Estimates, from a fitted model

compound | ML-estimated melting temperature [kelvin]
TcAgSe4: 980
Cl2KNa: 950
Br3N: 250
RbNa3GdBr7: 850
K2PRb: 880
Fe2La2Nd4S7Te4: 1600
Y2SiI2: 1400
LiPd2: 1400